Task: estimate the ML-DD-RSH-CAM result for a N_Te center in AgZnInTe3 (Cm, no. 8) (remark: further charges may be stable).
Answer: (0/1−) defect level above the top of the valence band 0.00 eV

Q: What does ML-r2SCAN with HSE06 band edges give for N on O's site in Li2Mg2(SO4)3 (Pbcn) (remark: further charges may be stable)?
A: The (0/1−) defect level above the top of the valence band is 3.13 eV.